Please note that all values here are machine-learned estimates of the indicated method's results, not actual calculations or measurements. Some random noise has been added.

With exchange and correlation described by ML-estimated HSE06, the binding energy (positive if they attract) (between neutral defects) for a nearest-neighbor Zrᵢ–Crᵢ pair in ordered Hf₀.₅Zr₀.₅O₂ (Pc, an ordered alloy) is about 0.60 eV.
ML-estimated HSE06 pairing energy for neutral pair from neutral constituents (energy released on pairing) for the hydrogen–zirconium complex ($\mathrm{H_{As}}$–$\mathrm{Zr_{Ga}}$) in zinc blende gallium(III) arsenide: 2.0 eV.
In this work, the association energy for neutral defects (energy released on pairing) for Re on Al's site next to vanadium on Al's site in wurtzite AlN (P63mc) at the ML-estimated HSE06 level is 0.7 eV.
Evaluating the pair binding energy (energy cost of separating the pair) for neutral pair from neutral constituents for Li on Hf's site next to Mg on Hf's site in monoclinic HfO2 (P21/c) with ML-estimated HSE06 gives 0.2 eV.
[ML-estimated HSE06] The E_b (neutral pair from neutral constituents, > 0 is attractive) for Cr on Sn's site next to Re on Sn's site in α-SnO (P4/nmm) is about 1.1 eV.
In ML-estimated HSE06, the complex binding energy (positive = bound) for neutral defects associated with a vacancy–titanium defect pair (v_In–Ti_i) in ZB InP is 4.3 eV.
The short answer is that the ML-estimated HSE06 binding energy (positive if they attract) (between neutral defects) for the C_F–Be_Ca complex in CaF2 (Fm-3m) is 1.7 eV.
In ML-estimated HSE06, the E_bind (neutral defects, positive if bound) associated with a Ni_i-In_Ga pair in cubic gallium arsenide is about 0.3 eV.
In ML-estimated HSE06, the association energy (neutral pair from neutral constituents, positive = bound) associated with As on Si's site next to interstitial Mn in Si2N2O (Cmc21) is 2.0 eV.
Note on the complex formed by C replacing N and a Li interstitial defect in h-BN: binding energy of the complex (positive means attraction) for neutral defects with ML-estimated HSE06 is 4.2 eV.
The short answer is that the ML-estimated HSE06 complex binding energy for neutral pair from neutral constituents (isolated defects minus complex) for the Se_O–Zrᵢ pair in ceria (CeO₂) (No. 225) is about -0.1 eV.
The ML-estimated HSE06 data give the E_bind (energy released on pairing) for neutral pair from neutral constituents for a defect pair of a phosphorus-on-selenium substitution and a niobium interstitial in 2H-WSe₂ as 2.2 eV.
For the association energy (energy released on pairing, with all species neutral) of one ruthenium atom adsorbed on the sheet next to an extra chromium atom on the monolayer in single-layer WSe2, ML-estimated HSE06 yields 2.8 eV.
ML-estimated HSE06 predicts the pairing energy for neutral pair from neutral constituents (positive = bound) for the Te_O-Cu_Be associate in bromellite (BeO) to be 2.57 eV.
Based on ML-estimated HSE06, the binding energy Eb (neutral defects, positive means attraction) for the Au-H pair (Auᵢ–H_O) in C-type O₃Sc₂ is estimated at about 1.7 eV.
At the ML-estimated HSE06 level, the E_bind (neutral pair from neutral constituents, positive means attraction) for substitutional Br on the As site complexed with substitutional Ag on the In site in CuAu-I ordered InGaAs2 (P-4m2, an ordered alloy) is 1.2 eV.
Based on ML-estimated HSE06, the binding energy Eb (isolated defects minus complex) for neutral defects for the Br–Au complex (Br_O–Au_i) in m-hafnium oxide is estimated at 3.0 eV.
